Estimates, from a fitted model

# ML-estimated band gap [eV]; ML-estimated bulk modulus B [GPa]; ML-estimated linear thermal expansivity [×10⁻⁶ K⁻¹]
TeAs2Cl4O14 = 4.1, 16.6, 31.4
Sn0.92B0.08O2 = 3.9, 209, 4.5
Ge0.07P0.93 [#64] = 1.0, 25.9, 10.4
CuSiAgHgS4 = 1.9, 71, 7.5
rubidium indium tungsten oxide (RbInW3O8) = 1.4, 133, 8.5
LiMgP0.5V0.5O4 = 3.6, 92, 11.4
Y0.1Ho0.9VO4 = 3.7, 136, 4.7
Cs2AgBi0.16Sb0.84Br6 [Fm-3m] = 2.1, 23.1, 25.8
aluminum gallium oxide (Al1.26Ga0.74O3) = 6.9, 220, 6.5
barium lead tungsten oxide (Ba0.2Pb0.8WO4) [#88] = 4.2, 62, 13.5
Sr2CdSeO6 = 3.8, 123, 11.3
Cs1.8Rb0.2CdGe3S8 [P212121] = 3.1, 19.6, 18.0
Sr2SiSe4 = 2.9, 35.2, 15.8
barium cesium iron selenide (Ba0.4Cs0.6Fe2Se3) = 0.54, 24.3, 18.4
potassium calcium fluoride (KCaF3) = 10.9, 50, 21.5
CuNb3(SbO3)4 = 1.7, 80, 8.5
intermetallic Ce0.5Ca1.5Pb = 0.33, 39.6, 16.4
NaLiZnTe2 = 2.1, 26.9, 25.9
barium hafnium bismuth oxide (BaHf1.02Bi0.001O2.979) = 5.3, 168, 6.3
Cu4KPS4 = 2.4, 46.5, 19.7
Hf1.5Zr0.5SN2 = 2.8, 173, 7.2
nickel iron oxide (Ni0.96Fe0.04O) = 3.7, 192, 11.0
Ho4Ge2S3O7 = 3.3, 120, 9.2
RbAsSnO5 = 3.9, 69, 9.6
Te0.2W0.8O2 = 1.5, 90, 6.4
lutetium silver sulfide (LuAgS2) = 2.6, 66, 10.9
dysprosium yttrium niobium oxide (Dy0.2Y0.8NbO4) = 4.6, 166, 8.8
EuTl0.06Cu1.94SnSe4 = 1.6, 44.8, 11.2
CaFBiS2 = 1.1, 57, 17.5
potassium zinc magnesium fluoride (KZnMg3F9) = 9.5, 80, 12.9
indium scandium oxide (In0.6Sc1.4O3) = 5.0, 184, 8.1
Mn0.85Ba0.15In2PbS5 = 1.5, 45.8, 12.9